Surrogate-model predictions

hafnium oxide (HfO2) [Pca21], vacancy–B defect pair (Vac_O–B_Hf) by ML-estimated HSE06 hybrid DFT → pair binding energy (positive = bound) for Fermi level at the host's own trapped hole's level 0.86 eV
4H-silicon carbide [P63mc], vanadium incorporated on the C sublattice next to Ge incorporated on the Si sublattice by ML-estimated HSE06 hybrid DFT → pair binding energy (positive = bound) for (Ge_Si–vanadium_C)^-1 formed from Ge_Si^0 + vanadium_C^-1 0.17 eV
baddeleyite (zirconia), Ni–Ge defect pair (Ni_i–Ge_Zr) by ML-HSE06 hybrid DFT (remark: shallow levels aren't counted) → trap level E_t − E_v (+1/+2) 2.18 eV
HZO (HfZrO4) [Pc], Cr–Ga defect pair (Cr_i–Ga_Hf), an ordered alloy by surrogate HSE06 hybrid DFT → pair binding energy (positive = bound) for (Ga_Hf–Cr_i)^+3 formed from Ga_Hf^-1 + Cr_i^+4 1.86 eV
aluminum nitride (AlN), Ta–O defect pair (Ta_Al–O_N) by surrogate HSE06 hybrid DFT → pair binding energy (positive = bound) for Fermi level at the conduction band minimum 1.62 eV
wurtzite GaN [P63mc], Mn on Ga's site next to Y on Ga's site by ML-HSE06 hybrid DFT → pair binding energy (positive = bound) for (Mn_Ga–Y_Ga)^-1 formed from Mn_Ga^-1 + Y_Ga^0 0.08 eV
silicon (Si), Ge–vacancy pair (Vac_Si–Ge_Si) by ML-estimated HSE06 hybrid DFT (remark: shallow levels aren't counted) → trap level E_t − E_v (0/+1) 0.21 eV
alpha-alumina [R-3c], Sn–Be defect pair (Sn_Al–Be_Al) by surrogate HSE06 hybrid DFT → pair binding energy (positive = bound) for (Be_Al–Sn_Al)^-2 formed from Be_Al^-1 + Sn_Al^-1 -0.11 eV
carbon (C) [Fd-3m], S–Mo defect pair (S_C–Mo_C) by ML-estimated HSE06 hybrid DFT (remark: shallow levels aren't counted) → trap level E_t − E_v (+1/+2) 2.25 eV
gallium antimonide (GaSb), H–Ba defect pair (H_i–Ba_Ga) by ML-HSE06 hybrid DFT → pair binding energy (positive = bound) for Fermi level at the valence band maximum 0.62 eV
MgO [Fm-3m], Fe migration by the interstitial mechanism, rock-salt, charge +1 by ML-predicted HSE06 hybrid DFT → migration barrier 0.22 eV
quartz (silica) [P3221], Na–Ge defect pair (Na_Si–Ge_Si) by ML-estimated HSE06 hybrid DFT → pair binding energy (positive = bound) for (Ge_Si–Na_Si)^-2 formed from Ge_Si^0 + Na_Si^-2 0.23 eV
beta-gallium oxide [C2/m], C–Li defect pair (C_i–Li_Ga) by ML-predicted HSE06 hybrid DFT → pair binding energy (positive = bound) for Fermi level at the conduction band minimum 0.85 eV